Estimated by a model fitted to DFT

AgScO2 (0001) [R-3m] with a WSe2 (0001) [P6_3/mmc] overlayer by surrogate r2SCAN+rVV10 => ideal work of separation (W_sep) 0.9 J m⁻²
Ibam Ti6Ge5(010) on P63/mmc Tb(0001) by surrogate r2SCAN+rVV10 => ideal work of separation (W_sep) 2.97 J m⁻²